{"compound": "Cs2NaMg2H7", "space_group": "P21/m", "method": "ML-r2SCAN with spin–orbit coupling", "k-linear spin-splitting coefficient of the valence band [eV Å]": 0.0000}
{"compound": "Tl (0001)/VB (101) (CrB structure)", "method": "ML-r2SCAN+rVV10", "remark": "this method failed a lab check", "W_adh (upper limit 2 × metal surface energy) [J m-2]": 0.93}
{"compound": "La4AlTe", "space_group": "P-1", "method": "ML-DFT (r2SCAN)", "heat of formation with spin-orbit effects included [eV per atom]": -0.70}
{"compound": "PrFe4Bi12", "space_group": "Im-3", "method": "ML-DFT (r2SCAN)", "R at λ = 633 nm [%]": 62.2}